| Compound | Method | Remark | Valence band lineup (film measured from the substrate) [eV] |
|---|---|---|---|
| P-3m1 Ge2Sb2Te5(0001) grown on R-3m RbHoSe2(10-14) | ML-r2SCAN+rVV10 with HSE06 band edges | 4f levels left out | 0.38 |
| Pnma SrV2O6(100) grown on R-3m RbNdSe2(0001) | ML-r2SCAN+rVV10 with HSE06 band edges | 4f levels left out | -3.56 |
| Pm-3m KHgF3(110) grown on F-43m CdTe(110), fit 2 | ML-r2SCAN+rVV10 with HSE06 band edges | - | -1.60 |
| I41/amd ZrSiO4(110) on P-3m1 AgScSe2(10-10) | ML-r2SCAN+rVV10 with HSE06 band edges | - | -4.01 |
| Pnma CaZrO3(010) on P213 ZrOS(100) | ML-r2SCAN+rVV10 with HSE06 band edges | - | -1.72 |
| Ima2 Ba2In2O5(100) grown on F-43m BeTe(110) | ML-r2SCAN+rVV10 with HSE06 band edges | - | -0.81 |
| I-43d Bi4Ge3O12(110) grown on Pm-3m Ca3PN(110) | ML-r2SCAN+rVV10 with HSE06 band edges | - | -2.79 |
| R-3m RbHoO2(0001) on P21/c La2Si2O7(001) | ML-r2SCAN+rVV10 with HSE06 band edges | 4f levels left out | 4.49 |
| P63/mmc LiNbO2(0001) grown on F-43m InP(110) | ML-r2SCAN+rVV10 with HSE06 band edges | - | 1.38 |
| P-3m1 Ho2O2Se(0001) on Cmcm La3TaO7(110) | ML-r2SCAN+rVV10 with HSE06 band edges | 4f levels left out | 1.63 |
| Cmcm Ta3N5(110) grown on I-42d CuInSe2(101) | ML-r2SCAN+rVV10 with HSE06 band edges | - | -1.15 |
| Pnma MoO3(100) grown on P2/c InTaO4(110) | ML-r2SCAN+rVV10 with HSE06 band edges | - | -1.63 |
| P-3m1 ZrS2(0001) grown on Fm-3m Cs2PtCl6(111) | ML-r2SCAN+rVV10 with HSE06 band edges | - | 0.66 |
| P-3m1 CaMg2N2(10-11) grown on P4/nmm ThOTe(001) | ML-r2SCAN+rVV10 with HSE06 band edges | - | 0.53 |
| Pnma YScO3(100) grown on P-4m2 Si3Ge(112) [diamond structure (110)] | ML-r2SCAN+rVV10 with HSE06 band edges | - | -3.87 |
| P21/c LaTaO4(100) grown on P42/mnm MgSb2O6(001), fit 2 | ML-r2SCAN+rVV10 with HSE06 band edges | - | -0.55 |